Estimates for ideal, clean interfaces

Nb₅N₆ (0001)/Sr₃P₂O₈ (0001) junction
functional: ML-estimated r²SCAN+rVV10
remark: this method failed a lab check: work of separation
work of separation: 2.4 J/m²

C2/c Lu2SiO5(10-1) on Cccm SrGa2Te4(110)
functional: ML-estimated r²SCAN+rVV10
work of separation: 0.8 J/m²

MoP (101̄0)/BiTaO₄ (110) junction
functional: ML-estimated r²SCAN+rVV10
remark: this method failed a lab check: work of separation
work of separation: 1.2 J/m²

Cmcm ScGe2(021) on P63/mcm Ti5Si3(10-11)
functional: ML-estimated r²SCAN+rVV10
work of separation: 2.9 J/m²

Ce (001)/ZrSi₂ (001) stack
functional: ML-estimated r²SCAN+rVV10
remark: this method has passed no lab check, and failed one on pairs that react
work of separation: 2.7 J/m²

ZrB₁₂ (100)/HfMo₂ (110) junction
functional: ML-estimated r²SCAN+rVV10
work of separation: 5.5 J/m²

HfRu (100)/Ba₃P₁₄ (010) junction
functional: ML-estimated r²SCAN+rVV10
remark: this method failed a lab check: work of separation
work of separation: 3 J/m²

P-3m1 Ag2F(01-11) on P63/mmc Ti2InN(0001)
functional: ML-estimated r²SCAN+rVV10
work of separation: 4 J/m²

Cu₃Al (021)/BaSnO₃ (100) junction
functional: ML-estimated r²SCAN+rVV10
remark: this method failed a lab check: work of separation
work of separation: 2 J/m²

Mo (110)/MoN (0001) stack
functional: ML-estimated r²SCAN+rVV10
remark: this method has passed no lab check, and failed one on pairs that react
work of separation: 4.9 J/m²

Im-3m Mo(110) on P-43m Cu3TaSe4(110)
functional: ML-estimated r²SCAN+rVV10
remark: this method failed a lab check: work of separation
work of separation: 1.7 J/m²

Pm-3m HoHg(110) on P41212 SiO2(001)
functional: ML-estimated r²SCAN+rVV10
remark: this method failed a lab check: work of separation
work of separation: 2.7 J/m²

TiAlN₂ (001) [rock salt (100)]/KF (100) junction
functional: ML-estimated r²SCAN+rVV10
remark: this method failed a lab check: work of separation
work of separation: 0.6 J/m²

P6/mmm YCu5(10-10) on I4/mmm NbGa3(112)
functional: ML-estimated r²SCAN+rVV10
work of separation: 2.8 J/m²

V₃B₂ (201)/cubic GeTe (110) junction
functional: ML-estimated r²SCAN+rVV10
remark: this method failed a lab check: work of separation
work of separation: 2.4 J/m²

Zr₃Te (110)/B₁₃C₂ (011̄2) junction
functional: ML-estimated r²SCAN+rVV10
work of separation: 5.1 J/m²